Machine-learning estimates, not calculations

We ran surrogate HSE on B incorporated on the Ga sublattice neighboring Li incorporated on the Ga sublattice in β-Ga2O3 and found that its Eb (> 0 is attractive) for Fermi energy at the conduction band edge is 0.26 eV.
When P diffusing interstitially in wurtzite GaN (q=+1) is calculated with ML-estimated r²SCAN, the migration barrier is 1.24 eV.
When Ti on Mg's site next to Y on Mg's site in MgO [Fm-3m] is calculated with ML-HSE, the Eb (> 0 is attractive) for neutral defects is 0.48 eV.
We ran estimated r²SCAN on K diffusing interstitially in zincblende InP (q=+1) and found that its migration barrier is 1.11 eV.
We ran surrogate HSE on P incorporated on the Si sublattice neighboring Na at an interstitial site in alpha-quartz SiO2 [P3221] and found that its Eb (> 0 is attractive) for Fermi energy at the conduction band edge is 0.53 eV.
When Ca on Ti's site next to a vacancy of Sr in tetragonal SrTiO3 [I4/mcm] is calculated with ML-HSE, the Eb (> 0 is attractive) for neutral defects is 1.09 eV.
When H at an interstitial site neighboring vanadium at an interstitial site in tetragonal SnO is calculated with surrogate HSE, the Eb (> 0 is attractive) for H_i⁺¹ + vanadium_i⁺³ → (H_i–vanadium_i)⁺⁴ is -0.43 eV.
We ran ML-HSE on Cu incorporated on the Zr sublattice neighboring H at an interstitial site in monoclinic ZrO2 [P21/c] (remark: shallow levels aren't counted) and found that its (+1/+2) thermodynamic transition level above the valence band edge is 0.22 eV.